Estimates, from a fitted model

Columns: ML-estimated band gap [electron volts]; ML-estimated Debye temperature [K]; ML-estimated highest phonon frequency [THz]; ML-estimated melting point [kelvins]; ML-estimated volume per atom [Å³ per atom]
CdSi4 | 0.70, 392, 13.7, 1011, 19.92
YbHoS3 | 2.0, 265, 9.52, 1842, 22.3
Sn0.96Cu0.04O2 | 3.8, 537, 23.7, 2013, 11.81
Y6C3Cl5 | 0.71, 303, 17.1, 1553, 21.3
Gd4Se3O4 | 1.8, 271, 14.8, 1840, 18.76
Ta0.5Hf0.67N0.33O1.5 | 1.6, 405, 22.7, 2449, 11.55
TiTePO4 (space group P4/nmm) | 1.6, 325, 32.7, 1056, 15.90
CdGaAsS | 1.7, 270, 9.51, 1383, 23.6